Estimates, from a fitted model

For each compound: ML-estimated electrical resistivity [μΩ cm]; ML-estimated elastic modulus [GPa]
LiGaPt2: 8.3 159
SiLi2In9: 20.7 40.0
Na1.728K0.072Mo6Se6 (P63/m): 105 52
NaAl0.99Mg0.01Si: 1855 55
Sr3Al2Ge3: 118 79
ScInIr2 (Fm-3m): 18.9 220
Al2CuIr0.7Os0.3: 60 237
CeRu2P2: 118 209
LaIn0.69Ge1.31: 88 84
CaOs4B12: 94 399
NdNiAsO: 1410 110
Sc2MoAl4As2: 81 159
CuCo2Se4 (Fd-3m): 308 79
Sn17In12: 34.0 44.8
LaGe2 (Fddd): 68 71
Tm5PdSn3 (P63/mcm): 112 107
CeO: 73 182
DyCrAsO: 1533 105
In5Fe2Te2: 223 66
LaNi4P12: 156 212
Ce3InC0.934O0.0025N0.0225: 160 85
Ce3C4: 164 117
Sr2Dy13 (P-1): 107 42.1
Cu13Sr: 7.0 119
DyPt3Ge: 123 168
SmSn2Au4: 55 68
Dy0.98Ho0.02Mn6Sn6: 142 117